Values estimated by a neural network for known or invented materials

When diffusion of interstitial manganese in Mn₃Zn (Pm-3n) (path: the easiest) is calculated with ML-r2SCAN on a learned potential's paths, the E_mig is 0.41 eV.
When a Pr(Hf) center in RbHfF₅ (Cmce) is calculated with ML-r2SCAN with HSE06 band edges (remark: further charges may be stable; 4f levels left out), the ε(0/−) − E_v is 2.34 eV.